Q: What does ML-r²SCAN give for LaY6BiO12 (space group Pccn)?
A: The electronic contribution to the dielectric constant is 4.22.

Q: What does ML-r²SCAN give for Na2MgTe2 (space group Cmc21)?
A: The high-frequency dielectric constant ε_∞ (r2SCAN) is 4.75.

Task: estimate the ML-HSE06 result for ordered AlSb0.75As0.25 (space group No. 215).
Answer: electronic contribution to the dielectric constant 9.7

Q: What does ML-r²SCAN give for Y5Zr4NO14 (space group No. 1)?
A: The electronic contribution to the dielectric constant is 4.43.

Q: What does ML-HSE06 give for CaMn2F6 (space group No. 60)?
A: The electronic contribution to the dielectric constant is 2.19.

Task: estimate the ML-r²SCAN result for MgTlO(BO3) (space group No. 62).
Answer: electronic contribution to the dielectric constant 3.98

Task: estimate the ML-r²SCAN result for K5H3Cl2 (space group C2/m).
Answer: high-frequency dielectric constant ε_∞ (r2SCAN) 2.37

Task: estimate the ML-HSE06, on the structure from r2SCAN+U result for ZrCo3B2As2O13 (space group No. 7).
Answer: electronic contribution to the dielectric constant 3.64

Q: What does ML-HSE06 give for BeTi4O9 (space group No. 150)?
A: The electronic contribution to the dielectric constant is 5.15.

Q: What does ML-r2SCANh give for ordered ZnTe0.2S0.8 (space group No. 119)?
A: The electronic contribution to the dielectric constant is 5.72.

Task: estimate the ML-HSE06 result for PtGa2Se4F16 (space group No. 12).
Answer: electronic contribution to the dielectric constant 2.62

Q: What does ML-HSE06, on the structure from r2SCAN+rVV10 give for cubic spinel CuIn5S8?
A: The high-frequency dielectric constant (HSE06) is 6.77.

Task: estimate the ML-r2SCAN and r2SCAN+rVV10 result for ordered Ba0.2Ca0.8Te (space group No. 12).
Answer: electronic contribution to the dielectric constant 5.79

Task: estimate the ML-r²SCAN result for BeHfN2 (space group No. 156).
Answer: high-frequency dielectric constant ε_∞ (r2SCAN) 6.93

Task: estimate the ML-r²SCAN result for ordered KHf0.5Zr0.5Te4 (space group No. 125).
Answer: high-frequency dielectric constant ε_∞ (r2SCAN) 9.9

Q: What does ML-r²SCAN give for Bi8Ga15IrO36 (space group No. 3)?
A: The electronic contribution to the dielectric constant is 4.64.

Task: estimate the ML-HSE06 result for FeNb2S6 (space group Cm).
Answer: electronic contribution to the dielectric constant 11.3

Task: estimate the ML-r2SCAN+U and HSE06 result for U(AsO4)Cl (space group No. 63).
Answer: electronic contribution to the dielectric constant 3.96

Task: estimate the ML-r²SCAN result for PrZn3P3 (space group No. 194).
Answer: high-frequency dielectric constant ε_∞ (r2SCAN) 12.6

Task: estimate the ML-r²SCAN result for LaGe3N5 (space group No. 33).
Answer: electronic contribution to the dielectric constant 5.60

Task: estimate the ML-r²SCAN result for Al2Sb6As9P3O48 (space group P213).
Answer: electronic contribution to the dielectric constant 2.99

Task: estimate the ML-r²SCAN result for SrB2S4 (space group No. 87).
Answer: high-frequency dielectric constant ε_∞ (r2SCAN) 4.86

Task: estimate the ML-r²SCAN result for Sr2MgO2F2 (space group P-4m2).
Answer: electronic contribution to the dielectric constant 2.85

Task: estimate the ML-r²SCAN result for LiB2H7 (space group P4122).
Answer: electronic contribution to the dielectric constant 2.38

Task: estimate the ML-HSE06 result for Sr6HgNb2O12 (space group No. 12).
Answer: electronic contribution to the dielectric constant 3.99

Q: What does ML-HSE06 give for Rb2Mg7Te8 (space group Cmc21)?
A: The electronic contribution to the dielectric constant is 4.86.

Task: estimate the ML-HSE06 result for K4La3SmSe8 (space group No. 166).
Answer: electronic contribution to the dielectric constant 4.83

Task: estimate the ML-r²SCAN result for BaPd2S3 (space group No. 11).
Answer: high-frequency dielectric constant ε_∞ (r2SCAN) 8.8

Task: estimate the ML-r²SCAN result for Y3Ga5TiO14 (space group No. 150).
Answer: high-frequency dielectric constant ε_∞ (r2SCAN) 3.96

Task: estimate the ML-HSE06 result for La2MgTiO6 (lanthanum magnesium titanate) (space group No. 148).
Answer: electronic contribution to the dielectric constant 4.49

Task: estimate the ML-r2SCAN+U and HSE06 result for Ca2GaIrO6 (space group C2/m).
Answer: electronic contribution to the dielectric constant 6.03

Task: estimate the ML-r²SCAN result for AgHg2InSe4 (space group No. 31).
Answer: high-frequency dielectric constant ε_∞ (r2SCAN) 10.6